Surrogate-model predictions

Q: What does estimated HSE06 give for substitutional P on the Hf sublattice paired with a Cr interstitial in monoclinic HfO2?
A: The neutral-state association energy is 1.89 eV.

Q: What does ML-predicted HSE06 give for the Si_C-Cl_i pair in 4H-SiC [P63mc] (remark: shallow levels aren't counted)?
A: The transition level above valence band (+1/-1) is 2.6 eV.